Machine-learning estimates, not calculations

We ran ML-estimated r2SCAN+rVV10 on cubic Cu$_3$Au(111)/tetragonal titanium hydride (101) and found that its ideal work of separation is 2.1 J/m2.

When fcc rhodium(111)/cubic gallium nitride (110) is calculated with ML-estimated r2SCAN+rVV10 (remark: this method failed a lab check: work of separation), the ideal work of separation is 2.5 J/m2.